ML-r2SCAN+rVV10 with HSE06 band edges predicts that the interface between V(110) and trigonal boria-structured B$_2$O$_3$(01−11) has a φ$_{Bn}$ of 3.23 eV. ML-r2SCAN+rVV10 with HSE06 band edges gives the interface between Ni(001) and rock salt-structured MgO(110) a φ$_{Bn}$ of 3.13 eV. ML-r2SCAN+rVV10 with HSE06 band edges gives Al(111) on BaO(001) (rock salt structure) a φ$_{Bn}$ of 0.36 eV. ML-r2SCAN+rVV10 with HSE06 band edges gives the interface between CuAu(101) and Hf-terminated orthorhombic perovskite-structured SrHfO$_3$(101) a φ$_{Bn}$ of 2.90 eV. ML-r2SCAN+rVV10 with HSE06 band edges predicts that the interface between Ag(001) and antifluorite-structured Li$_2$O(111) has a φ$_{Bn}$ of 4.77 eV. ML-r2SCAN+rVV10 with HSE06 band edges gives the interface between Cu(111) and wolframite-structured InTaO$_4$(010) a φ$_{Bn}$ of 1.98 eV. ML-r2SCAN+rVV10 with HSE06 band edges predicts that the interface between Au(001) and wurtzite-structured BeO(10−10) has a φ$_{Bn}$ of 5.81 eV. ML-r2SCAN+rVV10 with HSE06 band edges gives the interface between Au(111) and lithiophosphate-structured Li$_3$PO$_4$(010) a φ$_{Bn}$ of 5.16 eV. ML-r2SCAN+rVV10 with HSE06 band edges gives the interface between Rh(111) and Al$_2$O$_3$(11−20) (corundum type) a φ$_{Bn}$ of 3.72 eV. ML-r2SCAN+rVV10 with HSE06 band edges gives the interface between Rh(001) and lithium niobate-structured LiNbO$_3$(11−20) a φ$_{Bn}$ of 1.40 eV. ML-r2SCAN+rVV10 with HSE06 band edges gives the interface between Zn(0001) and rock salt-structured KCl(001) a φ$_{Bn}$ of 3.03 eV. ML-r2SCAN+rVV10 with HSE06 band edges gives Zn(0001) on BaO-ended BaSnO3(001) (cubic perovskite structure) a φ$_{Bn}$ of -0.26 eV. ML-r2SCAN+rVV10 with HSE06 band edges gives the interface between Ni(111) and matlockite-structured LaOBr(001) a φ$_{Bn}$ of 1.44 eV. ML-r2SCAN+rVV10 with HSE06 band edges predicts that the interface between Ni(001) and rock salt-structured SrO(110) has a φ$_{Bn}$ of 1.73 eV. ML-r2SCAN+rVV10 with HSE06 band edges predicts that the interface between Fe(110) and rhombohedral perovskite-structured LaAlO$_3$(11−20) has a φ$_{Bn}$ of 1.36 eV. ML-r2SCAN+rVV10 with HSE06 band edges predicts that RuAl(110) on BaO(110) (rock salt structure) has a φ$_{Bn}$ of 0.51 eV. ML-r2SCAN+rVV10 with HSE06 band edges gives the interface between Ru(0001) and TiO$_2$(100) (rutile type) a φ$_{Bn}$ of 0.50 eV. ML-r2SCAN+rVV10 with HSE06 band edges gives Ta(110) on Bi2O3(010) (bismite structure) a φ$_{Bn}$ of 1.06 eV. ML-r2SCAN+rVV10 with HSE06 band edges predicts that the interface between Cu(001) and thortveitite-structured Y$_2$Si$_2$O$_7$(110) has a φ$_{Bn}$ of 2.38 eV. ML-r2SCAN+rVV10 with HSE06 band edges predicts that the interface between Mg(0001) and β-YF3-structured YF$_3$(111) has a φ$_{Bn}$ of 2.83 eV. ML-r2SCAN+rVV10 with HSE06 band edges predicts that the interface between Bi(0001) and zircon-structured ZrSiO$_4$(101) has a φ$_{Bn}$ of 3.45 eV. ML-r2SCAN+rVV10 with HSE06 band edges gives Na(110) on Al2SiO5(101) (andalusite structure) a φ$_{Bn}$ of 1.64 eV. ML-r2SCAN+rVV10 with HSE06 band edges gives the interface between Ga(010) and olivine-structured BeAl$_2$O$_4$(100) a φ$_{Bn}$ of 4.61 eV. ML-r2SCAN+rVV10 with HSE06 band edges gives Cd(0001) on ThO2(111) (fluorite structure) a φ$_{Bn}$ of 2.37 eV.